None of the values below was calculated or measured; each is a machine-learned estimate of what the named method would yield. Some random noise has been added.

The Eb (isolated defects minus complex) for neutral defects obtained with estimated HSE06 for a defect pair of a substitutional La impurity at the Ge site and a substitutional Nb impurity at the Si site in zinc-blende Si0.5Ge0.5 (F-43m, modeled as an ordered alloy) is about 3.75 eV.
The estimated HSE06 data give the binding energy (positive if they attract) (between neutral defects) for a zirconium–vacancy defect pair (Zr$_{\mathrm{Al}}$–Va$_{\mathrm{O}}$) in rhombohedral LaAlO$_3$ as about -0.17 eV.
The estimated HSE06 result for the association energy (energy released on pairing, with all species neutral) of one hafnium atom adsorbed on the sheet with fluorine on the S sublattice as its nearest neighbour in 1L-WS₂ is 3.64 eV.
With exchange and correlation described by estimated r²SCAN, the interfacial dopant segregation energy for substitutional indium on the Ge site located at the Ge(001)/Ti₅Si₃ boundary (remark: an idealized interface) is about -0.93 eV.
As for Sc_Si-Ta_i in zinc-blende SiGe (long-range-ordered alloy), the association energy for neutral pair from neutral constituents (positive = bound) with estimated HSE06 comes out at 2.0 eV.
Within estimated HSE06, the pair binding energy for neutral pair from neutral constituents (positive = bound) for H in an interstitial position next to a C atom occupying a P lattice site in GaP (gallium phosphide) comes to 3.00 eV.
Estimated HSE06 binding energy (positive if they attract) (between neutral defects) for a F–Ag defect pair (F_Ge–Ag_i) in diamond-cubic germanium (Fd-3m): 2.01 eV.
Method: estimated HSE06; property: binding energy (positive if they attract) (between neutral defects); structure: the Au_Si-Cu_i complex in diamond cubic Si (Fd-3m, no. 227); value: 1.67 eV.
Applied to interstitial molybdenum added to a complex of one vacancy and two Bi on adjoining lattice sites in α-Ge, estimated HSE06 gives the sequential binding energy (energy with which the preformed neutral cluster holds one further neutral interstitial) as 1.8 eV.
If you need the association energy for neutral pair from neutral constituents (isolated defects minus complex) for the S-Au pair (S(i)–Au(i)) in HfO2 (Pca21), estimated HSE06 gives 1.36 eV.
For interstitial Na next to interstitial O in diamond-cubic Ge (Fd-3m), the estimated HSE06 E_b (neutral pair from neutral constituents, energy released on pairing) is 0.9 eV.
The estimated r²SCAN+rVV10 work of separation (relaxed, with the impurity staying on whichever surface gives the lower energy) for a layer of Sn(100) on a substrate of CoSi₂(110) with 1.0e15 carbon atoms per square centimetre sandwiched between them (remark: this method has passed no lab check, and failed one on pairs that react) is about 0.91 J/m^2.
The estimated r²SCAN value of the interface segregation energy for substitutional tin at the SiGe(110) face beneath a layer of K (remark: an idealized interface) is -0.8 eV.
For AlF₃(011̄2) covered first with a sheet density of 1.0e15 hydrogen atoms per cm² and then with Pb(111) (remark: this method failed a lab check: a work of adhesion's change between two substrates), we find the estimated r²SCAN+rVV10 impurity-modified work of separation to be 0.4 J/m^2.
The relaxed separation energy per unit area that estimated r²SCAN assigns to VC(001) coated with Cr(110), with 13.0 atoms/nm² of boron at the boundary (remark: not checked against measurements) is about 2.2 J/m^2.
Based on estimated r²SCAN+rVV10, the work of separation (relaxed separated slabs minus the joined interface, per unit area, with the impurity on its preferred side) for TiN(001)/B-terminated Ta₂B(001) with 1.0e15 carbon atoms per square centimetre between film and substrate (remark: this method has passed no lab check, and failed one on pairs that react) is estimated at 1.0 J/m^2.
